Rh4ScSi6 (I-42m) / ML-r²SCAN / spectral extent of optical hyperbolicity 0.00 eV
As4Sb3S (I-42m) / ML-r2SCAN+rVV10 / spectral extent of optical hyperbolicity 0.00 eV
Ag2Au3Si6 (Cmmm) / ML-r²SCAN / spectral extent of optical hyperbolicity 0.00 eV
GaRe2W (P4/mmm) / ML-r²SCAN / spectral extent of optical hyperbolicity 0.00 eV
C3RhW3 (Cmcm) / ML-r²SCAN / spectral extent of optical hyperbolicity 0.00 eV
NbTaZr (I4mm) / ML-r²SCAN / spectral extent of optical hyperbolicity 0.00 eV
AlS2V3 (R-3m) / ML-r²SCAN / spectral extent of optical hyperbolicity 0.00 eV
MnSi3Y (I4mm) / ML-r²SCAN / spectral extent of optical hyperbolicity 0.00 eV
Nb2O9ScSr3 (P-3m1) / ML-r²SCAN / spectral extent of optical hyperbolicity 0.00 eV
CrGePt6Si (I-4m2) / ML-r²SCAN / spectral extent of optical hyperbolicity 0.00 eV
Y6TaCuIrRh2 (Imm2) / ML-r²SCAN / spectral extent of optical hyperbolicity 0.00 eV
YbNd7Bi16 (R-3c) / ML-r2SCAN+rVV10 / spectral extent of optical hyperbolicity 0.00 eV
PtAuSe4 (C2/m) / ML-r2SCAN+rVV10 / spectral extent of optical hyperbolicity 0.00 eV
Ca2IrY2 (C2/m) / ML-r²SCAN / spectral extent of optical hyperbolicity 0.00 eV
Ag4HfPd3 (Immm) / ML-r²SCAN / spectral extent of optical hyperbolicity 0.00 eV
AuBa (C2/m) / ML-r²SCAN / spectral extent of optical hyperbolicity 0.00 eV
Hf5Ir6Cu (Immm) / ML-r²SCAN / spectral extent of optical hyperbolicity 0.06 eV
C3Mo2Zr2 (C2/m) / ML-r²SCAN / spectral extent of optical hyperbolicity 0.00 eV
RhSc4 (R-3m) / ML-r²SCAN / spectral extent of optical hyperbolicity 0.00 eV
La3ZrNiGe3Pd3N (Cmcm) / ML-r²SCAN / spectral extent of optical hyperbolicity 0.00 eV
CaTi4Zr5 (P4/mmm) / ML-r²SCAN / spectral extent of optical hyperbolicity 0.00 eV
CoIr2Sb (I4/mmm) / ML-r²SCAN / spectral extent of optical hyperbolicity 0.00 eV
La6P3Sb2Se (I4/mmm) / ML-r2SCAN+rVV10 / spectral extent of optical hyperbolicity 0.00 eV
Hf2LaPt10Zn10 (R3m) / ML-r²SCAN / spectral extent of optical hyperbolicity 0.00 eV
Ge3Se8Te (R-3m) / ML-r2SCAN+rVV10 / spectral extent of optical hyperbolicity 0.00 eV
B2Hf2Ru5Sb (P4/mbm) / ML-r²SCAN / spectral extent of optical hyperbolicity 0.00 eV
Ca2ZnB2 (Cmmm) / ML-r²SCAN / spectral extent of optical hyperbolicity 0.00 eV
InRhY (P-62m) / ML-r²SCAN / spectral extent of optical hyperbolicity 0.00 eV
Ni2SbP3 (Pm) / ML-r²SCAN / spectral extent of optical hyperbolicity 0.00 eV
BiSn4TeSe2 (P2/m) / ML-r2SCAN+rVV10 / spectral extent of optical hyperbolicity 0.00 eV
Al8FeZr3 (P3m1) / ML-r²SCAN / spectral extent of optical hyperbolicity 0.00 eV
Au2InSn (Pmmn) / ML-r²SCAN / spectral extent of optical hyperbolicity 0.00 eV